Q: What does ML-DFT (r2SCAN) give for Be2OS in Cmc2_1, orthorhombic?
A: The effective mass of a hole (m*h) is 0.86 m_e.

Task: estimate the ML-r2SCAN+rVV10 result for Na6IBr5 in C2/m, monoclinic.
Answer: effective mass of a hole (m*h) 2.25 m_e

Task: estimate the ML-r2SCAN+U result for Pb2FeTeO6 in P2_1, monoclinic.
Answer: effective mass of a hole (m*h) 6.3 m_e

Task: estimate the ML-r2SCAN+rVV10 result for Be3As2 in P4_2/nmc, tetragonal.
Answer: effective mass of a hole (m*h) 0.34 m_e

Task: estimate the ML-DFT (r2SCAN) result for Na3PO4·3H2O in R3, rhombohedral.
Answer: effective mass of a hole (m*h) 26.7 m_e

Task: estimate the ML-DFT (r2SCAN) result for MnCrTiO6 in P4_332, cubic.
Answer: effective mass of a hole (m*h) 3.7 m_e

Q: What does ML-r2SCAN+rVV10 give for C22H16N2O14 in P1, triclinic?
A: The effective mass of a hole (m*h) is 10.8 m_e.

Q: What does ML-r2SCAN+rVV10 give for Mg2O(CN2) in R-3m?
A: The effective mass of a hole (m*h) is 1.91 m_e.

Task: estimate the ML-r2SCAN+rVV10 result for TlBiHg2Br8 in P-1.
Answer: effective mass of a hole (m*h) 2.07 m_e

Q: What does ML-r2SCAN+U give for Y16CrMo15O48 in P-1, triclinic?
A: The effective mass of a hole (m*h) is 7.3 m_e.

Q: What does ML-r2SCAN+rVV10 give for Cs2Na3Br5 in C2/m, monoclinic?
A: The effective mass of a hole (m*h) is 3.00 m_e.

Q: What does ML-DFT (r2SCAN) give for TlBa4TaO8 in Cmmm, orthorhombic?
A: The effective mass of a hole (m*h) is 1.82 m_e.

Q: What does ML-DFT (r2SCAN) give for CsRb3InPd2F11 in Pm?
A: The effective mass of a hole (m*h) is 7.3 m_e.

Q: What does ML-r2SCAN+rVV10 give for Cs3SbBr6 in P2_1/c, monoclinic?
A: The effective mass of a hole (m*h) is 6.5 m_e.

Q: What does ML-DFT (r2SCAN) give for Dy2PdPtWO9 in P-1, triclinic?
A: The effective mass of a hole (m*h) is 3.00 m_e.

Q: What does ML-r2SCAN+rVV10 give for NaAc4Ag3I8O4 in P1, triclinic?
A: The effective mass of a hole (m*h) is 1.60 m_e.

Q: What does ML-r2SCAN+rVV10 give for Cs3Sn2Br7 in I4/mmm, tetragonal?
A: The effective mass of a hole (m*h) is 0.154 m_e.

Task: estimate the ML-DFT (r2SCAN) result for K6ZrZn3SnO10 in P-1, triclinic.
Answer: effective mass of a hole (m*h) 6.1 m_e

Task: estimate the ML-r2SCAN+rVV10 result for C15H12Cl2N2 in P-1, triclinic.
Answer: effective mass of a hole (m*h) 8.1 m_e

Q: What does ML-r2SCAN+rVV10 give for Rb14Ba8Sn7Sb20Pt4 in Cmce, orthorhombic?
A: The effective mass of a hole (m*h) is 1.57 m_e.

Q: What does ML-DFT (r2SCAN) give for Sr14La2Zr7S17O26 in P-4, tetragonal?
A: The effective mass of a hole (m*h) is 2.88 m_e.

Q: What does ML-DFT (r2SCAN) give for K2GaAlS4 in I-4, tetragonal?
A: The effective mass of a hole (m*h) is 1.40 m_e.

Q: What does ML-r2SCAN+rVV10 give for FrLaTlInS4 in P2_1/m, monoclinic?
A: The effective mass of a hole (m*h) is 1.07 m_e.

Q: What does ML-DFT (r2SCAN) give for HoAgS2 in P1?
A: The effective mass of a hole (m*h) is 0.75 m_e.